Estimates, from a fitted model

# ML-estimated fundamental band gap [eV]; ML-estimated highest phonon frequency [THz]; ML-estimated coefficient of thermal conductivity [W/(m K)]
HfS1.9Te0.1: 1.5 10.1 4.45
S9Se4: 2.3 13.0 1.92
triclinic MnCuP2O7 (P1): 2.3 35.9 3.78
Sn0.99Mn0.01S2: 2.2 10.2 4.23
KSnBiS4: 1.7 10.3 0.83
PbS2.4Se0.6Tl4: 0.75 7.05 0.446
Tl2Bi0.9As0.1P2S7: 1.9 17.4 0.57
Na2Sr2CoSe2O2: 1.9 15.7 1.50
Cs2RbEuCl6: 3.1 7.71 0.92
BaAgB5O9: 3.6 49.0 1.92
LiCu2PSe4: 2.1 13.6 1.50
cubic ErNi0.288SbPt0.672 (F-43m): 0.17 5.41 2.58
GaSe0.36Te0.64: 1.6 8.83 6.4
Li4.7Fe0.3TeO6: 2.9 21.3 3.00
Na2NiGeSe4: 1.3 9.21 1.08
SrGa2Rh2O7: 2.0 22.6 2.68
Fe3NO5: 2.0 30.5 6.2
tetragonal Ge0.969Fe0.026Mo0.0025W0.0025O2 (P4_2/mnm): 4.2 26.5 32.8
Cs2SnCdTe4: 1.4 5.86 0.482
Ga0.19In1.81Se3: 1.8 7.81 1.08
BNb(TeO4)2: 3.5 34.5 1.76
EuIr4Al1.4In0.6Ge4: 0.35 12.0 2.63
Ba0.3Sc2Zn0.7S4: 2.1 12.0 1.98
Ho2NiN8O16: 2.8 49.2 1.59
TiS4: 1.3 16.3 3.02
Eu0.1Na1.9Se: 1.9 5.89 2.12
Al0.94Ga0.06N: 5.8 23.4 38.4
K7Zn5Ga5Se12S4: 2.8 10.6 1.08
Ge0.29Sn0.71Se: 0.9 6.14 0.87
K3GaP2: 1.5 10.7 1.65
CuN2Ge2SSe: 1.5 24.5 4.24
Ca2GeIn4S10: 2.7 12.0 0.92